These notes report only estimates from a machine-learned model of what the named methods would give, not calculations or measurements. Some random noise has been added.

Density functional theory with ML-predicted HSE puts the Eb for neutral pair from neutral constituents (positive if bound) for a pair made of oxygen-site bismuth and a vacant magnesium site in MgO at 4.42 eV.
In this work, the pair binding energy for neutral pair from neutral constituents (> 0 is attractive) for a nearest-neighbor Nᵢ–Y_Si pair in ZrSiO₄ (I4₁/amd) at the ML-predicted HSE level is 2.47 eV.
For the C_O–H_i center in sinoite (Si2N2O), the association energy (neutral pair from neutral constituents, positive = bound) expected from ML-predicted HSE is 4.7 eV.
In the ML-predicted HSE description of an As–Mo defect pair (AsO–MoGa) in beta-gallia, the binding energy (positive if they attract) (between neutral defects) is 0.0 eV.
Note that the ML-predicted HSE pair binding energy (neutral pair from neutral constituents, > 0 is attractive) for the Br-Pt pair (Br_O–Pt_i) in alpha-alumina (R-3c, No. 167) is 0.7 eV.
For reference, the ML-predicted HSE binding energy (positive = bound) for neutral defects for the complex formed by a fluorine-on-arsenic substitution and palladium in an interstitial position (F_As–Pd_i) in CuAu-type In0.5Ga0.5As (ordered alloy structure) is 1.9 eV.
